According to ML-r2SCAN+rVV10 with HSE06 band edges, interstitial Cl in WO2Cl2 (Pmc21) (remark: further charges may be stable) has a transition level above valence band (0/-1) of 2.57 eV. At the ML-HSE06 level, a Si_{Al} center in ordered Ga0.25Al0.75N (P-43m) (remark: further charges may be stable) shows a transition level above valence band (0/-1) of 4.77 eV. According to ML-r2SCAN with HSE06 band edges, a S_{F} center in MgSrAsF (P1) (remark: further charges may be stable) has a transition level above valence band (0/-1) of 0.54 eV. According to ML-r2SCAN with HSE06 band edges, a N_{O} center in MoV2O8 (Cm) (remark: further charges may be stable) has a transition level above valence band (0/-1) of 1.72 eV. According to ML-DD-RSH-CAM, a Na_{Ca} center in SnCa3O (Pm-3m) (remark: further charges may be stable) has a transition level above valence band (0/-1) of 0.00 eV. According to ML-HSE06, a Sn_{In} center in ordered In0.25Al0.75As (P-43m) (remark: further charges may be stable) has a transition level above valence band (0/-1) of 2.15 eV. At the ML-r2SCAN+rVV10 with HSE06 band edges level, a Mg_{Cu} center in copper(I) dicyanamide (Cmcm) (remark: further charges may be stable) shows a transition level above valence band (0/-1) of 3.36 eV. According to ML-HSE06, O vacancy in BaSbO2Br (Cmcm) (remark: further charges may be stable) has a transition level above valence band (0/-1) of 3.40 eV. According to ML-DD-RSH-CAM, P vacancy in MnZn2Ga2P4 (P3m1) (remark: further charges may be stable) has a transition level above valence band (0/-1) of 0.61 eV. At the ML-HSE06 level, a Mg_{Ga} center in Ga6Ca5O14 (Cmc21) (remark: further charges may be stable) shows a transition level above valence band (0/-1) of 0.94 eV. According to ML-r2SCAN with HSE06 band edges, an As_{Si} center in ZnCu2SiSe2S2 (C2) (remark: further charges may be stable) has a transition level above valence band (0/-1) of 1.36 eV. At the ML-r2SCAN+rVV10 with HSE06 band edges level, a C_{Bi} center in Bi2Mg2Ba (P-3m1) (remark: further charges may be stable) shows a transition level above valence band (0/-1) of 0.07 eV.